{"formula": "(010) chromium sesquisulfide surface", "sg": "#70", "xc": "ML-r2SCAN", "E_vac − E_VBM [eV]": 5.67}
{"formula": "Ta3InSn7Mo21", "sg": "Fd-3m", "xc": "ML-r2SCAN", "ωp [eV]": 3.52}
{"formula": "RhNa3H6", "sg": "#62", "xc": "ML-HSE06", "optical permittivity ε_opt": 3.14}
{"formula": "bilayer Td-MoAs2", "xc": "ML-r²SCAN+rVV10", "remark": "this method failed a lab check", "work of adhesion [J m-2]": 0.426}
{"formula": "amorphous Si53Y39Ta8 oxide", "xc": "ML-HSE06", "remark": "a learned potential made the glass", "predicted band gap Eg including band-tail states [eV]": 5.50}
{"formula": "Ga3ScO6", "sg": "R-3", "case": "Mg on Sc's site", "xc": "ML-r²SCAN with HSE06 band edges", "remark": "further charges may be stable", "(0/-1) CTL above the VBM [eV]": 1.15}
{"formula": "Pd5In3/InP (110) stack", "xc": "ML-r2SCAN", "interface energy per unit area [J m-2]": 0.67}
{"formula": "glassy Ti0.42Zn0.3Ge0.15Sn0.13O1.7", "xc": "ML-r²SCAN+rVV10", "remark": "a learned potential made the glass", "density [g/cm^3]": 4.85}
{"formula": "Sc2Ti5Zn3Si2Rh3", "sg": "P-3m1", "xc": "ML-r2SCAN", "E_form [eV/atom]": -0.67}
{"formula": "glassy BiAlOxNy (Bi:Al = 93:7, O:N = 83:17)", "xc": "ML-r2SCAN", "remark": "a learned potential made the glass", "static relative permittivity": 25.2}
{"formula": "Cu3GaTi2", "sg": "#38", "xc": "ML-r2SCAN", "E_form [eV/atom]": -0.21}
{"formula": "TaSm4N5", "sg": "#12", "xc": "ML-r2SCAN", "B0 [GPa]": 183}
{"formula": "Pt3Pd5Al4ScLa3", "sg": "#115", "xc": "ML-r2SCAN", "B0 [GPa]": 114}
{"formula": "TlYGeS4", "sg": "P21/m", "case": "(013) surface, from the bulk band edges", "xc": "ML-HSE06", "E_vac − E_VBM [eV]": 6.28}
{"formula": "NiCo3Cr8Te16", "sg": "P-4m2", "xc": "ML-HSE06", "predicted Eg [eV]": 0.00}
{"formula": "GaTi2Zr", "sg": "#65", "xc": "ML-r2SCAN", "intrinsic resistivity at 300 K [μΩ·cm]": 53}
{"formula": "YCu5/AlN (000-1) stack", "xc": "ML-r²SCAN with HSE06 band edges", "remark": "this method failed a lab check", "Schottky barrier Φn [eV]": 2.39}
{"formula": "InOsTi2", "sg": "#129", "xc": "ML-r2SCAN", "predicted Eg [eV]": 0.00}
{"formula": "TlGa3BS6", "sg": "P21/c", "xc": "ML-GW (G₀W₀@r²SCAN)", "predicted Eg [eV]": 3.75}
{"formula": "BaMg2(CoO3)2", "sg": "P-1", "xc": "ML-r2SCAN", "static relative permittivity": 13.8}
{"formula": "(201) CrTi2Si2 surface", "sg": "#127", "xc": "ML-r2SCAN", "electron work function [eV]": 4.47}
{"formula": "glassy Ge0.49Sb0.37Se0.14", "xc": "ML-r²SCAN with HSE06's shift", "remark": "a learned potential made the glass; this method failed a lab check", "predicted band gap energy by the Tauc method [eV]": 0.27}
{"formula": "(010) ordered Al0.75In1.25S3 surface", "sg": "#2", "xc": "ML-r2SCAN", "E_vac − E_VBM [eV]": 6.50}
{"formula": "PdPtNa4O6", "sg": "#5", "xc": "ML-r²SCAN+U", "effective mass (holes) [m_e]": 4.0}
{"formula": "Nb3TaLi4O12", "sg": "#146", "xc": "ML-r2SCAN", "static relative permittivity": 36.9}
{"formula": "In0.125Ga0.875Sb/In0.125Al0.875Sb, (110) orientation, at the in-plane lattice constant of Al0.25Ga0.75Sb", "xc": "ML-HSE06 + spin-orbit coupling", "remark": "this method failed a lab check", "VBO (In0.125Ga0.875Sb relative to In0.125Al0.875Sb) [eV]": 0.36}
{"formula": "CdMnAl4Se8", "sg": "P-4", "xc": "ML-r²SCAN+rVV10", "E_form [eV/atom]": -0.97}
{"formula": "NiCoYGe2", "sg": "#119", "xc": "ML-r2SCAN", "B0 [GPa]": 126}
{"formula": "(0001) Ag4Ti3C2 surface", "sg": "#164", "xc": "ML-r2SCAN", "electron work function [eV]": 4.11}
{"formula": "YInO3/Ba0.5Ca0.5SnO3, (001) orientation, at the in-plane lattice constant of Ba0.5Sr0.5ZrO3", "xc": "an ML model of a dielectric-dependent hybrid + spin-orbit coupling", "remark": "this method failed a lab check", "VBO (YInO3 relative to Ba0.5Ca0.5SnO3) [eV]": 0.69}
{"formula": "(211) Fe2CaS4 surface", "sg": "#97", "xc": "ML-r2SCAN", "E_vac − E_VBM [eV]": 5.81}
{"formula": "Sc8AlGaAu2N2O2", "sg": "P-6m2", "xc": "ML-r2SCAN", "B0 [GPa]": 127}